Surrogate-model predictions (not calculations)

ML-r²SCAN shifted to the HSE06 gap gives Ac2O5PtRa (P4/mbm, No. 127) a theoretical maximum power conversion efficiency of a 0.5 μm thick solar cell from direct absorption of 0.2 %.
ML-r²SCAN shifted to the HSE06 gap gives AcAl2F10H (P2_1/m, No. 11) a theoretical maximum power conversion efficiency of a 0.5 μm thick solar cell from direct absorption of 0.0 %.
ML-r²SCAN shifted to the HSE06 gap + spin-orbit coupling predicts that cesium phosphate (Fmmm, No. 69) has a theoretical maximum power conversion efficiency of a 0.5 μm thick solar cell from direct absorption of 0.0 %.
ML-r²SCAN shifted to the HSE06 gap predicts that Na5O6Re (C2/m, No. 12) has a theoretical maximum power conversion efficiency of a 0.5 μm thick solar cell from direct absorption of 0.5 %.
ML-r²SCAN shifted to the HSE06 gap predicts that Ca2Ni[B(OH)4]2(OH)4 (P21/m) has a theoretical maximum power conversion efficiency of a 0.5 μm thick solar cell from direct absorption of 0.0 %.
ML-r²SCAN+rVV10 shifted to the HSE06 gap gives H8N16O2Te4 (P-1, No. 2) a theoretical maximum power conversion efficiency of a 0.5 μm thick solar cell from direct absorption of 1.2 %.
ML-r²SCAN shifted to the HSE06 gap gives B2O16S4Zn (Cmcm, No. 63) a theoretical maximum power conversion efficiency of a 0.5 μm thick solar cell from direct absorption of 0.0 %.
ML-r²SCAN+rVV10 shifted to the HSE06 gap predicts that La3O2Te4Y (P6_3/m, No. 176) has a theoretical maximum power conversion efficiency of a 0.5 μm thick solar cell from direct absorption of 18.6 %.
ML-r²SCAN+rVV10 shifted to the HSE06 gap gives Pt12H16I4Nb2O6Pd (P-1) a theoretical maximum power conversion efficiency of a 0.5 μm thick solar cell from direct absorption of 21.4 %.
ML-r²SCAN+U shifted to the HSE06 gap predicts that BrGa3O8Pb4 (P4/mmm, No. 123) has a theoretical maximum power conversion efficiency of a 0.5 μm thick solar cell from direct absorption of 1.6 %.
ML-r²SCAN+rVV10 shifted to the HSE06 gap gives K2Pt3Se4 (P-6, No. 174) a theoretical maximum power conversion efficiency of a 0.5 μm thick solar cell from direct absorption of 21.0 %.
ML-r²SCAN shifted to the HSE06 gap predicts that ClO3Ra2Y (P4/nmm, No. 129) has a theoretical maximum power conversion efficiency of a 0.5 μm thick solar cell from direct absorption of 0.0 %.